Machine-learning estimates, not calculations

compound, symmetry, case, theory, remark, result
tetragonal SrTiO3, -, Fe interstitial next to an extra Cl atom between lattice sites, ML-HSE06, -, reaction energy gain for Cl_i(+1) + Fe_i(+1) → Cl_i–Fe_i(+2) 0.24 eV
fluorite CeO2, -, Hf atom occupying a Ce site next to Sc replacing a Ce atom, estimated HSE06, shallow levels aren't counted, thermodynamic charge transition level (0/-1) from the valence band 0.93 eV
4H-SiC, -, nearest-neighbour pair of a single Ca atom replacing C and Al occupying one C site, ML-HSE06, -, "complex binding energy, Al_C(0) + Ca_C(+1) → Al_C–Ca_C(+1) 1.63 eV"
wurtzite AlN, -, B_Al-Ba_Al pair, surrogate HSE06, shallow levels aren't counted, E(+1/0) − E_VBM 1.1 eV
ferroelectric orthorhombic HfO2, -, nearest-neighbor pair of an O atom at an interstitial site and a Na_Hf substitution, estimated HSE06, shallow levels aren't counted, thermodynamic -3/-5 level above the valence band 2.85 eV
monoclinic ZrO2, -, Cl_O-W_Zr complex, ML-HSE06, -, binding energy associated with Cl_O(+1) + W_Zr(+2) → Cl_O–W_Zr(+3) -0.18 eV
InGaZnO4, P2/m, "Cd_In-Ga_Zn pair, an ordered alloy", ML-estimated HSE06, shallow levels aren't counted, transition level for +1/0 relative to the VBM 0.27 eV
rutile SnO2, P42/mnm, interstitial Na beside Zn replacing a Sn atom, ML-estimated HSE06, -, binding energy (positive if they attract) (Zn_Sn(-1) + Na_i(+1) → Zn_Sn–Na_i(0)) 0.99 eV
corundum (Al2O3), -, "Ga_O substitution paired with an extra, interstitial copper atom", ML-predicted HSE06, -, binding energy of the pair in charge state +1 1.09 eV
diamond, -, As on C's site next to Li on C's site, ML-HSE06, -, association energy for As_C(+1) + Li_C(-3) → As_C–Li_C(-2) 3.56 eV
hexagonal La2O3, -, single Al atom replacing La and the Te-on-O substitution on neighbouring sites, surrogate HSE06, -, binding energy (positive if they attract) (Al_La(0) + Te_O(+6) → Al_La–Te_O(+6)) 2.06 eV
rhombohedral LaAlO3, -, Y_La substitutional defect and C occupying one O site side by side, ML-estimated HSE06, -, binding energy of the -2 complex 0.1 eV